Estimated by a model fitted to DFT

| formula | functional | remark | work of separation per unit area [J/m2] |
|---|---|---|---|
| La2Zr2O7(110) with a LuNiSb(110) overlayer | ML-estimated r2SCAN+rVV10 | - | 0.96 |
| Fd-3m YRh2(100) on Pca21 CoAsS(100) | ML-estimated r2SCAN+rVV10 | this method failed a lab check: work of separation | 2.9 |